Machine-learning estimates, not calculations

Within estimated HSE06, the first-neighbour pair formed by one F atom in place of a host O atom and an extra Li atom between lattice sites in monoclinic HfO2 (remark: shallow levels aren't counted) is found to have a thermodynamic charge transition level (0/-2) from the valence band of 5.61 eV. Within ML-predicted HSE06, the nearest-neighbour pair of interstitial Cu and Re substituting for Zr in baddeleyite (ZrO2) (remark: shallow levels aren't counted) is found to have a E(0/-1) − E_VBM of 4.47 eV. The nearest-neighbour pair of Fe substituting for Al and Li on the Al sublattice in α-Al2O3 was studied in surrogate HSE06, where its complex binding energy, Fe_Al(+1) + Li_Al(+1) → Fe_Al–Li_Al(+2) equals 0.37 eV. A complex of nitrogen on the aluminum site and an extra, interstitial hydrogen atom in wurtzite AlN was studied in ML-estimated HSE06 (remark: shallow levels aren't counted), where its location of ε(+2/+1) above the valence band edge equals 0.86 eV. F replacing an O atom paired with a C_i interstitial in wurtzite ZnO was studied in ML-HSE06, where its binding energy of the complex formed via F_O(+1) + C_i(+2) → F_O–C_i(+3) equals -1.1 eV. Within ML-estimated HSE06, the N-on-P substitution directly beside one K atom in an interstitial position in zinc-blende InP (F-43m) is found to have a binding energy of the complex formed via N_P(0) + K_i(+1) → N_P–K_i(+1) of 0.05 eV. Interstitial Au in the +1 charge state in GaSb (F-43m) (zinc-blende) was studied in ML-predicted HSE06, where its migration barrier equals 0.35 eV. Within estimated HSE06, As on the Si sublattice and substitutional Mg on the Si site side by side in 4H-SiC is found to have a binding energy (positive if they attract) (between neutral defects) of 3 eV. Interstitial Be in charge state +2 in YOF (R-3m) (rhombohedral) was studied in estimated r2SCAN, where its activation energy for migration equals 0.94 eV. I in place of one O atom paired with In replacing a Ga atom in β-Ga2O3 (C2/m) was studied in ML-estimated HSE06 (remark: shallow levels aren't counted), where its transition level above valence band (+2/+1) equals 0.61 eV. Within ML-estimated HSE06, a Li_Si substitution paired with rhenium in place of one silicon atom in α-quartz SiO2 is found to have a fixed-charge binding energy (q = -2) of 3.35 eV. Within surrogate HSE06, a complex of one Al atom in place of a host In atom and the Ag_Ga substitutional defect at nearest-neighbour separation in crystalline InGaZnO4, with Ga and Zn ordered in rows is found to have an energy gain upon Ag_Ga(-1) + Al_In(0) → Ag_Ga–Al_In(-1) of 0.31 eV. The 1NN complex of substitutional Ta on the Ga site with Ti occupying one Ga site in zinc-blende GaAs was studied in ML-HSE06, where its binding energy (positive if they attract) (between neutral defects) equals 0.2 eV. Interstitial Li next to interstitial Li in diamond was studied in surrogate HSE06, where its E_B (neutral) equals 3.14 eV. Migration of interstitial antimony in LaAlO3 (R-3c) (rhombohedral, charge +5) was studied in surrogate r2SCAN, where its migration barrier equals 3 eV. Within ML-estimated HSE06, Na on Cd's site next to Si on Cd's site in zinc-blende CdTe is found to have an energy lowering upon pairing, Na_Cd(-1) + Si_Cd(+2) → Na_Cd–Si_Cd(+1) of 0.69 eV. The Pd_Nb–V_Nb complex in Nb (Im-3m) (bcc) was studied in ML-r2SCAN, where its rate-limiting migration barrier equals 1.21 eV. Within surrogate HSE06, the first-neighbour pair formed by Si at a site normally held by Ga and a single As atom replacing Ga in hexagonal GaN is found to have a binding energy for E_F pinned at the conduction band's bottom of 0.24 eV. Cr on interstitial sites carrying total charge +2 in HfZrO4 (ordered ferroelectric) was studied in estimated r2SCAN, where its activation energy for migration equals 2.36 eV. Within estimated r2SCAN, Mo interstitial with charge +6 in GeO2 (rutile) is found to have a rate-limiting migration barrier of 1.74 eV. Within surrogate HSE06, a nearest-neighbor pair of a Cu interstitial and interstitial Be in bixbyite Sc2O3 (remark: shallow levels aren't counted) is found to have a thermodynamic charge transition level (+5/+4) from the valence band of 0.11 eV. Br_i, q = +3 in cubic BN was studied in ML-r2SCAN, where its migration barrier equals 3.49 eV. Interstitial sodium beside a lithium interstitial in germanium was studied in surrogate HSE06, where its fixed-charge binding energy for Li_i(+1) + Na_i(+1) + 2 e⁻ → Li_i–Na_i(0) equals 0.05 eV. Within ML-predicted HSE06, a complex of Ca on the In sublattice and one S atom in place of a host O atom at nearest-neighbour separation in bixbyite In2O3 is found to have a binding energy when E_F lies at the conduction band's bottom of 0.06 eV.